Estimates, from a fitted model

Specification: ML-estimated hardness H of K5Cu2As3Se9, 80 HV